| Crystal | Space group | System | Functional | Result |
|---|---|---|---|---|
| Ag4Mo5O17 | P-1 | - | ML-DFT (r2SCAN) | mean lattice thermal conductivity with one isotope of each element at 300 K by the Boltzmann equation in r2SCAN 0.8 W/(m K) |
| CaHfO7Sn2 | C2 | T = 300 K | ML-DFT (r2SCAN) | isotopically pure lattice thermal conductivity 1.9 W/(m K) |
| Ag3Se2TaTe2 | I4mm | T = 300 K | ML-r2SCAN+rVV10 | isotopically pure lattice thermal conductivity 1.2 W/(m K) |
| Ge7MgSn6Te14 | R3 | - | ML-r2SCAN+rVV10 | mean lattice thermal conductivity with one isotope of each element at 300 K by the Boltzmann equation in r2SCAN 1.0 W/(m K) |
| AgZn2InS4 | I-4 | at 300 K | ML-DFT (r2SCAN) | isotopically pure lattice thermal conductivity 4 W/(m K) |
| Mg5SeS4 | I4/mmm | - | ML-DFT (r2SCAN) | mean lattice thermal conductivity with one isotope of each element at 300 K by the Boltzmann equation in r2SCAN 8 W/(m K) |
| F7HITl | P-1 | T = 300 K | ML-DFT (r2SCAN) | isotopically pure lattice thermal conductivity 0.5 W/(m K) |
| Li2ZrSe3 | C2/m | at 300 K | ML-DFT (r2SCAN) | isotopically pure lattice thermal conductivity 1.5 W/(m K) |
| Rb2PdPt2S4 | Fmmm | at 300 K | ML-r2SCAN+rVV10 | isotopically pure lattice thermal conductivity 2.1 W/(m K) |
| As2Ca7P4S3Si | P21/m | - | ML-DFT (r2SCAN) | mean lattice thermal conductivity with one isotope of each element at 300 K by the Boltzmann equation in r2SCAN 4 W/(m K) |
| KLi7Te4S12 | C2/m | temperature: 300 | ML-r2SCAN+rVV10 | mean lattice thermal conductivity with one isotope of each element at 300 K by the Boltzmann equation in r2SCAN 1.0 W/(m K) |
| HgMgTe2 | R3m | T = 300 K | ML-DFT (r2SCAN) | isotopically pure lattice thermal conductivity 1.7 W/(m K) |